ML estimates

1. tetragonal Ti3Co2Au [P4/mmm, No. 123]: ML-DFT-r2SCAN small-sphere absorption in water over the 400–700 nm range 11.6 μm²/μm³
2. Tm3O4F [C2/m]: ML-r2SCAN + spin-orbit coupling valence-band spin-splitting strength α_v 0.0000 eV Å
3. SmBiFe2O6 [R3]: ML-r2SCAN+U (remark: 4f moments left out) maximum on-site magnetic moment 3.9 μ_B
4. Y3HfTi4As9P3 [I4/mmm]: ML-DFT-r2SCAN percentage of solar radiation absorbed by an opaque slab 45.4 %